Surrogate-model predictions for materials that may not exist (not calculations)

When the (013) surface of NpNiRh (Imma) is calculated with ML-RPBE, the ΔE_O (RPBE) is -1.76 eV. We ran ML-DFT (r2SCAN) on the (101) surface of SrFe2O4 (P21/m) and found that its O adsorption energy (r2SCAN) is 2.40 eV. We ran ML-RPBE on a (310)-oriented surface of Ag$_2$AuCuO$_4$ (I4cm) and found that its RPBE adsorption energy of OOH is 3.90 eV. When a (110)-oriented surface of Au$_2$Y (I4/mmm) is calculated with ML-RPBE, the ΔE_H (RPBE) is 0.10 eV.